NaBeAs in P4/nmm | ML-r2SCANh | static k value: 11.9
hexagonal MgHg3S4 in P6_3/m | ML-DFT-r2SCAN | static k value: 15.3
tetragonal AuNaO2 in P4/m | ML-DFT-HSE06 | static k value: 7.5
monoclinic Ga6Sr4Si7P16 in P2/m | ML-r2SCAN and r2SCAN+rVV10 | static k value: 13.9
monoclinic MnNH·NH3 in P2_1/c | ML-DFT-r2SCAN | static k value: 6.7
K2Ag2GeS4 in Fddd | ML-r2SCAN and r2SCAN+rVV10 | static k value: 9.6
Ba3Co2Ni7O16 in P-1 | ML-r2SCAN+U and HSE06 | static k value: 12.0
monoclinic CdZn35Na2Te8S29 in Cc | ML-r2SCANh | static k value: 9.1
monoclinic Pr3Si2Bi3Ir2Se9S2 in P2_1 | ML-r2SCAN and r2SCAN+rVV10 | static k value: 20.6
Zn3CdSiGe3N8 in R-3 | ML-PBE0 | static k value: 10.4
rhombohedral UY6O12 in R-3 | ML-DFT-r2SCAN | static k value: 15.8
trigonal Mg2CaSe3 in P-3m1 | ML-r2SCAN and r2SCAN+rVV10 | static k value: 14.1
monoclinic MgSiO3 in P2_1/c | ML-DFT-r2SCAN | static k value: 6.7
monoclinic Ag3CsSe2 in C2/m | ML-DFT-r2SCAN | static k value: 14.7
orthorhombic Ti2Cu2La2Ba2O11 in Pmc2_1 | ML-r2SCAN+U, with HSE06's ε∞ | static k value: 39.0
triclinic Al11KS17 in P1 | ML-DFT-r2SCAN | static k value: 9.7